A fitted model's guesses for materials that may not exist (not calculations)

Bi2SeO6 (space group Aea2), (100) surface by ML-r²SCAN -> surface energy 0.58 J/m²
Ba3Ge6O9N4 (space group P3) by ML-r²SCAN -> static dielectric constant 10.8
Ag₂PtIr₄ (space group C2/m) by ML-r²SCAN -> shear modulus 96 GPa
Rb₂P₃(011)/Si₂N₂O(100) interface by ML-r2SCAN+rVV10 (remark: this method failed a lab check) -> work of separation 1.51 J/m²